Estimates for ideal, clean interfaces

formula, method, remark, W_sep [J/m2]
I4/mmm Gd2BiO2(101) on P6/mmm ThNi2(0001), estimated r2SCAN+rVV10, -, 1.93
hexagonal Ho(10-10) covered by CsCl-type HoMg(100), estimated r2SCAN+rVV10, -, 1.95
Pnma IrSi(101) on Fm-3m Rb2S(111), estimated r2SCAN+rVV10, this method failed a lab check: work of separation, 0.48
rhombohedral B13C2(01-12) covered by inverse perovskite Ti3InN(111), estimated r2SCAN+rVV10, -, 4.87